Surrogate-model predictions

We ran surrogate r²SCAN+rVV10 on cubic MgPd (110)/orthorhombic Pt2Ge3 (100) and found that its ideal work of separation (W_sep) is 2.3 J m-2.
We ran surrogate r²SCAN+rVV10 on P63/mmc V2AlC(0001) on Pmn21 Ag3PS4(010) (remark: this method failed a lab check: work of separation) and found that its ideal work of separation (W_sep) is 2.9 J m-2.
We ran surrogate r²SCAN+rVV10 on face-centered cubic Ag (110)/CaF2-type NiSi2 (110) and found that its ideal work of separation (W_sep) is 1.8 J m-2.
We ran surrogate r²SCAN+rVV10 on P213 RuGe(100) on P42/mnm MgSb2O6(001) and found that its ideal work of separation (W_sep) is 2.8 J m-2.